Properties predicted by machine learning for materials that may not exist (not calculations).

Calculations on CoI$_2$ (cobalt iodide) [P$\bar{3}$m1, No. 164] with ML-HSE06 yield a predicted band gap of 2.7 eV.

Calculations on ordered HgSe$_{0.75}$S$_{0.25}$ [P$\bar{4}$3m, No. 215] with ML-HSE06 yield a predicted band gap of 0.0 eV.

Calculations on Sn2H6O [Pc] with ML-HSE06 yield a predicted band gap of 4.0 eV.

Calculations on Cu$_2$Sc$_4$Ge$_3$Te$_3$Se$_{18}$ [I2$_1$2$_1$2$_1$, No. 24] with ML-HSE06 yield a predicted band gap of 1.2 eV.